Estimates from a network trained on simulations for materials that may not exist:

We ran ML-r2SCAN+rVV10 on Sc6Bi3P2Te in C2/m and found that its largest principal plasma frequency is 3.12 eV.
When Ba2Pd6PtGe in C2/m is calculated with ML-r2SCAN meta-GGA, the largest principal plasma frequency is 2.73 eV.
When Y2Pd3GaSn4 in P-4m2 is calculated with ML-r2SCAN meta-GGA, the largest principal plasma frequency is 4.54 eV.
When V3FeCu6Ag6 in R-3m is calculated with ML-r2SCAN meta-GGA, the largest principal plasma frequency is 4.04 eV.